Ba2NiTaO6 in Fm-3m, (110) surface by ML-DFT-r2SCAN → work function φ 5.78 eV
Ar(100)/Ni$_3$Sn$_4$(100) interface by ML-r²SCAN+rVV10 (remark: this method failed a lab check) → work of separation (WoS) 0.17 J/m2
amorphous Si44Al37Y14Ti5 oxynitride with 36% N by ML-DFT-r2SCAN (remark: a learned potential made the glass) → estimated E$_g$ including tail states 2.62 eV
1L-SnO supported on Re(0001) by ML-r²SCAN+rVV10 → unrelaxed separation energy per unit area 1.65 J/m2
Rb2CaZr3O2F12 in P41 by ML-PBEsol+U → high-frequency dielectric constant 2.61
SrLi$_2$SiTe$_4$ in I$\bar{4}$2m, No. 121 by ML-DFT-HSE06 → estimated bandgap 1.28 eV
RbCaGaTe3 in Cmcm, (101) surface, from the bulk band edges by ML-DFT-HSE06 → VBM depth below vacuum 4.92 eV
In$_{0.1875}$Ga$_{0.8125}$As$_{0.75}$P$_{0.25}$/Al$_{0.125}$Ga$_{0.875}$As$_{0.625}$Sb$_{0.375}$ heterojunction (substrate: InP(001)) by ML-HSE06 with spin–orbit coupling (remark: this method failed a lab check) → conduction-band offset (Al$_{0.125}$Ga$_{0.875}$As$_{0.625}$Sb$_{0.375}$ minus In$_{0.1875}$Ga$_{0.8125}$As$_{0.75}$P$_{0.25}$) 0.25 eV